The room-temperature ML-estimated band gap of Gd₄InSbS₉ comes to 3.13 eV.
Thanks — so GaBi₀.₀₈Sb₀.₉₂ has an ML-estimated band gap of 0.43 eV, right?
Y₂CoRuO₆ exhibits an ML-estimated band gap of 1.3 eV.
The ML-estimated band gap of MnAl₂Te₂S₂ is 1.96 electron volts at ambient temperature.
The ML-estimated band gap of Ba₀.₇Mg₀.₃RuO₃, for what it's worth, is 0.53 eV.
At ambient conditions the ML-estimated band gap of Ba0.5Mg0.5TiS3 is 0.8 eV.
As a reference point, BiOsTe has an ML-estimated band gap E_g of 0.14 electron volts.
At 300 K, Si0.14TePb0.86 has an ML-estimated band gap of 0.25 eV.
For the model, TlNaSe₂ gets an ML-estimated bandgap of 1.3 eV.
Subject: Ni₃O₆RhSc ML-estimated bandgap
Hi, the value is 2.57 eV.
Near room temperature, the ML-estimated energy gap of Ce₂Co₂O₇ is 1.23 eV.
Caption: Bi₁.₅Y₀.₅O₃ unit cell. ML-estimated band gap: 1.84 electron volts.
material=Nd₄Se₀.₃S₂.₇Br₆, property=ML-estimated fundamental band gap, value=2.9 eV
Ba₂Y₃AlO₈ (room temperature) — ML-estimated fundamental gap: 5.36 eV
Room-temperature ML-estimated energy gap of NdP₀.₀₅As₀.₉₅O₄ (#88): 5.01 eV
// LiAs3PbS6: ML-estimated band-gap energy is 2.3 electron-volts